Estimated by a model fitted to DFT

Formula & Functional & Remark & Work of separation [J m-2] \\
\hline
tetragonal Ta$_2$Se (001)/tetragonal Rb$_2$CaH$_4$ (001) stack & estimated r²SCAN+rVV10 & this method failed a lab check: work of separation & 0.24 \\
monoclinic Hf$_2$Te (001)/cubic TmMg (100) stack & estimated r²SCAN+rVV10 & - & 1.87 \\
β-Ta$_2$N (0001)/cubic LiBr (100) stack & estimated r²SCAN+rVV10 & this method failed a lab check: work of separation & 0.67 \\
L-Mg$_2$NF (101)/rhombohedral RbDyO$_2$ (10$\bar{1}$1) stack & estimated r²SCAN+rVV10 & - & 0.8 \\
film of Ru (0001) on RhSi (110) & estimated r²SCAN+rVV10 & this method has passed no lab check, and failed one on pairs that react & 4.09 \\
film of TiN (001) on Si-terminated Mo$_5$Si$_3$ (110) & estimated r²SCAN+rVV10 & this method has passed no lab check, and failed one on pairs that react & 1.58 \\
orthorhombic Ti$_3$B$_4$ (001)/cubic LuMg (111) stack & estimated r²SCAN+rVV10 & - & 2.34 \\
body-centered cubic Ag$_3$PO$_4$ (110)/cubic SnF$_3$ (110) stack & estimated r²SCAN+rVV10 & - & 0.55 \\
Fm-3m Au(110) on P-3m1 CaCd2Sb2(01-11) & estimated r²SCAN+rVV10 & this method failed a lab check: work of separation & 1.53 \\
cubic ScAl$_3$ (110)/cubic Li$_2$Te (111) stack & estimated r²SCAN+rVV10 & this method failed a lab check: work of separation & 0.71 \\
hexagonal Sr (10$\bar{1}$0)/tetragonal AgInSe$_2$ (101) stack & estimated r²SCAN+rVV10 & this method failed a lab check: work of separation & 1.86 \\
orthorhombic CoB (210)/cubic ZrRh$_3$ (100) stack & estimated r²SCAN+rVV10 & - & 4.88 \\
CsCl-type YAg (110)/chalcopyrite CaGeN$_2$ (110) stack & estimated r²SCAN+rVV10 & this method failed a lab check: work of separation & 2.07 \\
R-3m GeSb2Te4(0001) on Fddd Sc2S3(001) & estimated r²SCAN+rVV10 & - & 0.39 \\
cubic ZnTe (111)A/hexagonal BaAgSb (0001) stack & estimated r²SCAN+rVV10 & - & 0.35 \\
I41/amd MoB(001) on Cmcm TiSi2(010) & estimated r²SCAN+rVV10 & - & 4.15 \\